Properties predicted by machine learning for possibly hypothetical materials

ML-r2SCAN+rVV10 predicts that Ag3YBr6 [P-31c] (at 300 K) has a lattice thermal conductivity (c) of 0.39 W/(m K).
ML-r2SCAN meta-GGA gives SrKTeF [P4/nmm] a vibrational free energy (1000 K) of -459 meV/atom.
ML-r2SCAN meta-GGA gives ZrHg2Cd [P-1] a sunlight absorbed by an opaque piece of 42.6 %.
ML-r2SCAN+U+rVV10 shifted to the HSE06 gap gives CsSrScCl6 [P-1] a refractive index at long wavelengths of 1.65.
ML-r2SCAN+U gives the (10-14) surface of Mg7VO8 [R-3m] (from the bulk band edges) an electron affinity of -0.10 eV.
ML-r2SCAN meta-GGA predicts that MnTa2Se4 [C2/m] has an elastic constant (C13) of 43 GPa.
ML-r2SCAN meta-GGA gives TmAuGa4 [P6/mmm] a Poisson ratio of 0.374.
ML-r2SCAN meta-GGA gives Au6In5 [Cmmm] a rms Fermi velocity of 10.0 ×10⁵ m/s.
ML-r2SCAN meta-GGA predicts that Na2BiIrO6 [P21/c] has a distance to the next valence band of 0.003 eV.
ML-r2SCAN+rVV10 predicts that LiZnGaSe3 [Cm] (at 300 K) has a heat capacity weighted anharmonic linewidth percent of frequency of 0.95.
ML-r2SCAN+rVV10 gives Zn3CdSe4 [I-42m] a density of 5.44 g/cm³.
ML-r2SCAN with HSE06 band edges gives a Si-on-Cu antisite defect (SiCu) in CuSiO3 (copper metasilicate) [R-3] (in the growth that favours it most) (remark: further charges may be stable) a formation energy with Fermi level at valence band top (charge +1) of 1.40 eV.
ML-r2SCAN meta-GGA predicts that AgBi4F13 [I-4] has a largest harvesting figure of 2.34 GPa.
ML-HSE06 + spin-orbit coupling predicts that the AlN/In0.125Al0.375Ga0.5N interface (substrate: GaN(10−10)) has a predicted first layer's gap of 4.87 eV.
ML-r2SCAN+rVV10 predicts that glassy tantalum zirconium tin oxide (Ta0.42Zr0.41Sn0.17O2.21) (remark: a learned potential made the glass) has a mean coordination of the cations of 6.09.
ML-r2SCAN meta-GGA predicts that AuAl3 [P63/mmc] has a unscreened plasma energy of free electrons of 6.80 eV.
ML-r2SCAN+rVV10 predicts that SrMo3Te3 [P63/m] has a density of 7.16 g/cm³.
ML-r2SCAN meta-GGA predicts that Mg3In [I4/mmm] has a colour CIELAB (L*) of 93.9.
ML-r2SCAN meta-GGA predicts that LaCo2Si2 [Imma] has an interband ε2 (3 eV) of 11.6.
ML-r2SCAN meta-GGA gives MoRhPt [I4mm] a cohesive energy of 5.84 eV/atom.
ML-r2SCAN+U predicts that MnU2Se6 [P321] has a vibrational free energy (600 K) of -202 meV/atom.
ML-r2SCAN+U+rVV10 gives Cs3MnI5 [I4/mcm] an isochoric specific heat at 298 K of 0.206 J/(g K).
ML-r2SCAN meta-GGA predicts that RhPtIn4 [P4/mmm] has an absorption of a small sphere in water (400 to 700 nm) of 24.8 μm²/μm³.
ML-r2SCAN meta-GGA predicts that Sc4FePd [C2/c] has a largest spin moment within a sphere of 2.00 μB.